Estimates for ideal, clean interfaces

Compound, Theory, Remark, Result
tetragonal In (001) on rhombohedral Ti8C5 (01-15), ML-estimated r2SCAN+rVV10, -, work of separation (WoS) 2.6 J m⁻²
tetragonal ZrSiS (001) on hexagonal Ti (0001), ML-estimated r2SCAN+rVV10, -, work of separation (WoS) 2.98 J m⁻²
Fm-3m ZrO2(110) on I41/amd ScPO4(110), ML-estimated r2SCAN+rVV10, -, work of separation (WoS) 1.61 J m⁻²
tetragonal Zr3Te (100) on tetragonal HfSiS (001), ML-estimated r2SCAN+rVV10, -, work of separation (WoS) 1.61 J m⁻²
tetragonal IrO2 (100) on tetragonal Mo3B2 (100), ML-estimated r2SCAN+rVV10, -, work of separation (WoS) 4.32 J m⁻²
trigonal HfSe2 (0001) on orthorhombic K2Se3 (110), ML-estimated r2SCAN+rVV10, -, work of separation (WoS) 0.26 J m⁻²
Pm-3m MgAu(110) on I4/mmm TiAl3(112), ML-estimated r2SCAN+rVV10, -, work of separation (WoS) 2.29 J m⁻²
hexagonal WN (10-12) on cubic HfC (100), ML-estimated r2SCAN+rVV10, -, work of separation (WoS) 3.33 J m⁻²
P4/mbm Ta3B2(110) on P63/mmc Re(10-11), ML-estimated r2SCAN+rVV10, -, work of separation (WoS) 6.84 J m⁻²
cubic LaNi2 (100) on cubic LiGa (111), ML-estimated r2SCAN+rVV10, -, work of separation (WoS) 1.8 J m⁻²
Ni(111) on SrF2(110) (fluorite structure), ML-estimated r2SCAN+rVV10, this method failed a lab check: a work of adhesion's change between two substrates, interfacial cleavage energy 0.53 J m⁻²
monoclinic GdTaO4 (001) on hexagonal AlN (11-20), ML-estimated r2SCAN+rVV10, -, work of separation (WoS) 2.88 J m⁻²